Machine-learning estimates for materials that may not exist

BaCa19 in P4/mmm by ML-r2SCAN meta-GGA => estimated band gap 0.00 eV
Zn dissolved in Ag at 500 K by ML-r2SCAN meta-GGA => free energy of segregation to grain boundaries -0.14 eV
GeP2Sr2 in #14 by ML-r2SCAN meta-GGA => mean electron mass 0.56 electron masses
BiFrNb2O7 in #26, (1 1 2) slab, from the bulk band edges by ML-r2SCAN meta-GGA => ionization potential 6.76 eV